Surrogate-model predictions

Q: What does ML-r²SCAN+rVV10 give for NdZn(110) (Pm-3m) on top of HfO2(210) (Pca2_1) (remark: this method failed a lab check: work of separation)?
A: The separation work is 1.65 J/m2.